ML estimates for materials that may not exist.

ML-r2SCAN with HSE06 band edges predicts that the AlGaN2(0001)/Ni3Al interface (remark: this method failed a lab check) has an n-type Schottky barrier of 2.22 eV.
ML-r2SCAN with HSE06 band edges predicts that YRh2 on InGaAs2(110) (remark: this method failed a lab check) has an n-type Schottky barrier of -0.17 eV.
ML-r2SCAN with HSE06 band edges predicts that the Ga2AsP(110)/TiB interface (remark: this method failed a lab check) has an n-type Schottky barrier of 0.91 eV.
ML-r2SCAN with HSE06 band edges gives CaSi on AlN(10-10) (remark: this method failed a lab check) an n-type Schottky barrier of 2.22 eV.
ML-r2SCAN with HSE06 band edges gives the GaN(0001)/MoRh3 interface (remark: this method failed a lab check) an n-type Schottky barrier of 1.69 eV.
ML-r2SCAN with HSE06 band edges predicts that the diamond(111)/Re interface (remark: this method failed a lab check) has an n-type Schottky barrier of 4.43 eV.
ML-r2SCAN with HSE06 band edges gives HfNi2Si2 on Si(110) (remark: this method failed a lab check) an n-type Schottky barrier of 0.51 eV.
ML-r2SCAN with HSE06 band edges gives the ZnSe(110)/ScAl3 interface (remark: this method failed a lab check) an n-type Schottky barrier of 0.60 eV.
ML-r2SCAN with HSE06 band edges predicts that the ZnTe(001)/HfNi2Si2 interface (remark: this method failed a lab check) has an n-type Schottky barrier of 1.40 eV.
ML-r2SCAN with HSE06 band edges gives the O-terminated diamond(100)/MoSi2 interface (remark: this method failed a lab check) an n-type Schottky barrier of 3.15 eV.
ML-r2SCAN with HSE06 band edges gives the GaN(000-1)/Nb3Sb interface (remark: this method failed a lab check) an n-type Schottky barrier of 0.64 eV.
ML-r2SCAN with HSE06 band edges predicts that YPt3 on diamond(001) (remark: this method failed a lab check) has an n-type Schottky barrier of 4.40 eV.
ML-r2SCAN with HSE06 band edges gives the Ga2AsP(001)/BeAu interface (remark: this method failed a lab check) an n-type Schottky barrier of 1.22 eV.
ML-r2SCAN with HSE06 band edges predicts that the Ga2AsSb(001)/TiPt8 interface (remark: this method failed a lab check) has an n-type Schottky barrier of 0.20 eV.
ML-r2SCAN with HSE06 band edges gives Na on AlN(0001) (remark: this method failed a lab check) an n-type Schottky barrier of 1.66 eV.
ML-r2SCAN with HSE06 band edges predicts that the N-terminated diamond(100)/CuSe2 interface (remark: this method failed a lab check) has an n-type Schottky barrier of 3.16 eV.
ML-r2SCAN with HSE06 band edges gives MgIn on GaN(10-10) (remark: this method failed a lab check) an n-type Schottky barrier of 1.06 eV.
ML-r2SCAN with HSE06 band edges predicts that the AlGaAs2(110)/Zr2Si interface (remark: this method failed a lab check) has an n-type Schottky barrier of 0.72 eV.
ML-r2SCAN with HSE06 band edges gives the AlGaSb2(110)/LaS interface (remark: this method failed a lab check) an n-type Schottky barrier of 0.57 eV.
ML-r2SCAN with HSE06 band edges gives NbPt2 on CdSe(0001) (remark: this method failed a lab check) an n-type Schottky barrier of -0.26 eV.
ML-r2SCAN with HSE06 band edges predicts that the 3C-SiC(100)/NiSi interface (remark: this method failed a lab check) has an n-type Schottky barrier of 0.53 eV.
ML-r2SCAN with HSE06 band edges gives the GaN(000-1)/ZrSi2 interface (remark: this method failed a lab check) an n-type Schottky barrier of 0.82 eV.
ML-r2SCAN with HSE06 band edges gives the AlN(000-1)/Ti2Ga interface (remark: this method failed a lab check) an n-type Schottky barrier of 1.19 eV.
ML-r2SCAN with HSE06 band edges predicts that the BAs(001)/Er2Pt interface (remark: this method failed a lab check; 4f levels left out) has an n-type Schottky barrier of 1.03 eV.
ML-r2SCAN with HSE06 band edges predicts that the AlGaN2(10-10)/PtCoO2 interface (remark: this method failed a lab check) has an n-type Schottky barrier of 2.38 eV.
ML-r2SCAN with HSE06 band edges predicts that VRh3 on c-BN(110) (remark: this method failed a lab check) has an n-type Schottky barrier of 3.12 eV.
ML-r2SCAN with HSE06 band edges gives TiGa3 on Ge(110) (remark: this method failed a lab check) an n-type Schottky barrier of 0.53 eV.
ML-r2SCAN with HSE06 band edges predicts that MoIr on SiGe(001) (remark: this method failed a lab check) has an n-type Schottky barrier of 0.74 eV.
ML-r2SCAN with HSE06 band edges predicts that ScPd on GaN(10-10) (remark: this method failed a lab check) has an n-type Schottky barrier of 0.66 eV.
ML-r2SCAN with HSE06 band edges gives the InGaP2(001)/NbZn3 interface (remark: this method failed a lab check) an n-type Schottky barrier of 0.78 eV.
ML-r2SCAN with HSE06 band edges gives the c-BN(110)/NiGa interface (remark: this method failed a lab check) an n-type Schottky barrier of 2.71 eV.
ML-r2SCAN with HSE06 band edges predicts that Pd5In3 on AlN(000-1) (remark: this method failed a lab check) has an n-type Schottky barrier of 3.84 eV.